ML-DFT (r2SCAN) predicts that Na5LiP2 (#194) has an E_f of -0.49 eV atom⁻¹.
ML-DFT (r2SCAN) gives Ag2SbCu3 (#8) an E_f of 0.11 eV atom⁻¹.
ML-DFT (r2SCAN) gives YSc2Ni9 (#166) an E_f of -0.39 eV atom⁻¹.
ML-DFT (r2SCAN) gives RhGaSb (#216) an E_f of -0.45 eV atom⁻¹.
ML-DFT (r2SCAN) predicts that Hf2Sc2Fe3Co3Ni8 (P21) has an E_f of -0.29 eV atom⁻¹.
ML-DFT (r2SCAN) predicts that Na2SnH2F8 (#12) has an E_f of -2.54 eV atom⁻¹.
ML-DFT (r2SCAN) predicts that Cu4Zn5Si (#12) has an E_f of -0.02 eV atom⁻¹.
ML-r2SCAN+rVV10 predicts that NaScSnO4 (#62) has an E_f of -2.64 eV atom⁻¹.
ML-DFT (r2SCAN) predicts that V2CuC (P63/mmc) has an E_f of -0.31 eV atom⁻¹.
ML-DFT (r2SCAN) predicts that NaBSe2 (#122) has an E_f of -0.59 eV atom⁻¹.
ML-DFT (r2SCAN) predicts that Sb5Fe4Ru (#85) has an E_f of 0.12 eV atom⁻¹.
ML-DFT (r2SCAN) predicts that Sc5MnCo10Ni8 (P-6) has an E_f of -0.23 eV atom⁻¹.